Q: What does ML-r²SCAN give for Hf2NCu3 (space group R-3m)?
A: The atomisation energy per atom including spin-orbit effects is 5.38 eV atom⁻¹.

Task: estimate the ML-r²SCAN result for V2MoCo9 (space group P63/mmc).
Answer: energy width ΔE of the hyperbolic window 0.000 eV